# Neural-network predictions for known or invented materials (not first-principles results)

| Compound | Symmetry | Theory | Debye characteristic temperature [K] |
|---|---|---|---|
| Cs2CeF6 | P-62m | ML-r²SCAN | 219 |
| Ce2 Lu2 O1 | P4/mmm | ML-r2SCAN+rVV10 | 253 |